Machine-learning estimates for materials that may not exist.

Q: What does ML-HSE06 give for Ba<sub>2</sub>BrP<sub>7</sub> [P2<sub>1</sub>/m, no. 11]?
A: The estimated E<sub>gap</sub> is 2.25 eV.

Task: estimate the ML-r2SCAN+U+rVV10 result for Cl<sub>30</sub>Na<sub>15</sub>Ti<sub>4</sub>Zr<sub>2</sub> [Pmn2<sub>1</sub>, no. 31].
Answer: G 11.4 GPa

Task: estimate the ML-r2SCAN result for a film of CaPb<sub>3</sub> on ZnSe(001).
Answer: interfacial energy -0.81 J/m²

Task: estimate the ML-r2SCAN with HSE06 band edges result for a film of Hf<sub>2</sub>Ga<sub>3</sub> on ZnO(10-10) (remark: this method failed a lab check).
Answer: n-type barrier height -0.35 eV

Task: estimate the ML-r2SCAN with hybrid band edges result for the a-Ga<sub>0.6</sub>Si<sub>0.4</sub>O<sub>1.7</sub>–4H-SiC interface (remark: a learned potential made the glass; this method failed a lab check).
Answer: conduction band offset (CBO, Ga<sub>0.6</sub>Si<sub>0.4</sub>O<sub>1.7</sub> minus 4H-SiC) 0.16 eV

Task: estimate the ML-PBEsol+U result for CrNbO<sub>4</sub> [I4<sub>1</sub>md, no. 109] (remark: without LO-TO splitting).
Answer: highest optical phonon frequency at Γ 828 cm-1

Q: What does ML-r2SCAN give for AlBaGa<sub>3</sub>N<sub>6</sub>Th [P1, no. 1] (remark: without LO-TO splitting)?
A: The highest optical phonon frequency at Γ is 778 cm-1.

Q: What does ML-r2SCAN give for a-In<sub>13</sub>Si<sub>12</sub>Te<sub>75</sub> (at.%) (remark: a learned potential made the glass)?
A: The static dielectric constant is 21.8.

Q: What does ML-r2SCAN+rVV10 give for a-(HfO<sub>2</sub>)<sub>0.772</sub>(ZrO<sub>2</sub>)<sub>0.173</sub>(SiO<sub>2</sub>)<sub>0.041</sub>(La<sub>2</sub>O<sub>3</sub>)<sub>0.015</sub> (remark: a learned potential made the glass)?
A: The modulus of elasticity in tension is 142 GPa.

Q: What does ML-r2SCAN+rVV10 give for Cs<sub>2</sub>P<sub>2</sub>S<sub>7</sub>Y [Ibam, no. 72]?
A: The effective mass of electrons is 1.52 m_e.

Task: estimate the ML-r2SCAN+rVV10 with HSE06 band edges result for a sulfur dopant on a phosphorus site in AgP<sub>15</sub> [P-1, no. 2] (remark: further charges may be stable).
Answer: (+1/0) CTL above the VBM 1.14 eV

Q: What does ML-r2SCAN and r2SCAN+rVV10 give for Tl2SnS3 [P-1]?
A: The clamped-ion dielectric permittivity ε(∞) is 7.09.

Q: What does ML-r2SCAN+rVV10 with HSE06 band edges give for O on As's site in Ca2MgAs2 [Cmc21] (remark: further charges may be stable)?
A: The (+1/0) CTL above the VBM is 1.49 eV.

Task: estimate the ML-r2SCAN+rVV10 result for C<sub>16</sub>H<sub>18</sub>NPS<sub>2</sub> [P-1, no. 2].
Answer: effective mass of electrons 5.6 m_e

Task: estimate the ML-r2SCAN result for IrMn<sub>4</sub>Nb<sub>5</sub> [P4/mmm, no. 123].
Answer: G 84 GPa

Task: estimate the ML-r2SCAN result for YAl3SiC4 [P3m1].
Answer: estimated E<sub>gap</sub> 0.54 eV